* amorphous As73Ta19La8 oxynitride with 12% N: an ML model of a learned potential density 4.85 g/cm³
* Mn3Pt2 in P4/nmm, (100) slab: ML-r²SCAN work function 4.13 eV
* P-3m1 SnSe2(0001) on F-43m InSb(110): ML-r²SCAN+rVV10 (remark: this method failed a lab check) work of separation 0.25 J/m²
* HfPdAuGa in F-43m: ML-r²SCAN energy of formation -0.58 eV/atom
* GaN–a-GaSmO3 interface: ML-r²SCAN with hybrid band edges (remark: a learned potential made the glass; this method failed a lab check; 4f levels left out) electron barrier 1.03 eV
* Ba4BiO8Ta in Cmmm, (110) slab, from the bulk band edges: ML-r²SCAN+U ionization energy 2.96 eV
* O21Sc4Si6Y2 in C2, V(O)^{0}, O-rich: ML-r²SCAN defect formation energy 5.84 eV
* IrSe in Cmcm: ML-r²SCAN+rVV10 plasma frequency 4.19 eV